Calculated results with some random noise added

Within approximate HSE06, the (C_{O}–Cu_{i}) defect complex in corundum (Al2O3) (remark: C_O–Cu_i(+5) can rearrange into a lower defect; C_O–Cu_i(+5) may not be converged; C_O–Cu_i(+4) may not be converged; the host may rearrange around C_O–Cu_i(+5); a level of C_O–Cu_i may be missing) is found to have a (5+/4+) level's depth below the conduction band minimum of 6.98 eV.
The (Ge_{Zr}–Si_{Zr}) defect complex in monoclinic ZrO2 was studied in approximate HSE06, where its (0/2-) level relative to the valence band maximum equals 3.25 eV.
Within approximate r2SCAN, migration of the S interstitial in rock-salt MgO (space group Fm-3m) (2+ charge state) is found to have a migration barrier within the (1 1 1) plane of 0.18 eV.
The (Sc_{Hf}–Sc_{Hf}) defect complex in monoclinic HfO2 (space group P2_1/c) was studied in approximate HSE06, where its association energy (Sc_{Hf}[0] + Sc_{Hf}[0] → (Sc_{Hf}–Sc_{Hf})[0], energy cost of separating the pair) equals 1.17 eV.
The (Zr_{Si}–V_{Si}) defect complex in quartz (SiO2) (space group P3_221) was studied in approximate HSE06 (remark: a lower state of Zr_Si–v_Si(+1) may be missing; Zr_Si–v_Si can rearrange into a lower defect), where its association energy (Zr_{Si}[0] + V_{Si}[0] + h⁺ → (Zr_{Si}–V_{Si})[+], energy cost of separating the pair) equals 3.49 eV.
Within approximate HSE06, the (Cd_{Ga}–H_{i}) defect complex in wurtzite GaN is found to have an association energy (neutral pair from neutral constituents, energy cost of separating the pair) of 3.57 eV.
Migration of the B interstitial in fluorite-type CoSi2 (space group Fm-3m) was studied in approximate r2SCAN (remark: The final single points moved r2SCAN's barrier by -0.30 eV, so it depends on the k-points, or on which electronic state a run finds; In r2SCAN a form with the displaced host atom further from the guest, or the host further rearranged, lies up to 0.7 eV below the lowest compact form), where its energy barrier for three-dimensional migration equals 1.54 eV.
The (Si_{Zn}–Sn_{Zn}) defect complex in zincite (ZnO) was studied in approximate HSE06 (remark: Si_Zn–Sn_Zn(+4) may not be converged), where its association energy (Si_{Zn}[2+] + Sn_{Zn}[2+] → (Si_{Zn}–Sn_{Zn})[4+], energy cost of separating the pair) equals -1.63 eV.
The (Ga_{Al}–Y_{Al}) defect complex in 2H-AlN was studied in approximate HSE06, where its association energy (neutral pair from neutral constituents, energy cost of separating the pair) equals 0.62 eV.
Within approximate HSE06, the (C_{Si}–C_{i}) defect complex in diamond cubic Si (remark: at or just beyond a band edge in HSE06) is found to have a (+/0) level relative to the valence band maximum of -0.81 eV.
The (B_{C}–V_{Si}) defect complex in 4H-SiC (space group P6_3mc) was studied in approximate HSE06 (remark: B_C–v_Si(0) can rearrange into a lower defect; B_C–v_Si can rearrange into a lower defect), where its (3+/0) level relative to the valence band maximum equals 0.23 eV.
The (N_{O}–V_{O}) defect complex in hexagonal La2O3 was studied in approximate HSE06 (remark: a level of N_O–v_O may be missing), where its association energy (N_{O}[-] + V_{O}[0] → (N_{O}–V_{O})[-], energy cost of separating the pair) equals 0.15 eV.
Within approximate r2SCAN, migration of the F interstitial in bixbyite Y2O3 (space group Ia-3) (1- charge state) is found to have an energy barrier for three-dimensional migration of 1.84 eV.
Na on Zn's site next to interstitial H in zinc-blende ZnS (space group F-43m) was studied in approximate HSE06, where its association energy (Na_{Zn}[-] + H_{i}[+] → (Na_{Zn}–H_{i})[0], energy cost of separating the pair) equals 0.99 eV.
Be on Ga's site next to In on Ga's site in beta-Ga2O3 (space group C2/m) was studied in approximate HSE06, where its association energy (neutral pair from neutral constituents, energy cost of separating the pair) equals 0.48 eV.
Within approximate HSE06, the (V_{O}–V_{Ti}) defect complex in rutile TiO2 (remark: sensitive to the host's soft mode; the host may rearrange around v_O–v_Ti(+1)) is found to have a (+/2-) level relative to the valence band maximum of 1.11 eV.